Rough figures, taken from calculations and perturbed at random

Formula & Case & Method & Result \\
\hline
monoclinic HfO2 & Al_Hf-H_i complex & approximate HSE06 & complex binding energy for total charge -2 0.28 eV \\
Sc2O3 & Ti atom at an interstitial site with charge +2, bixbyite, unpaired electrons: 2 & approximate r2SCAN & long-range migration barrier (in all three dimensions) 1.59 eV \\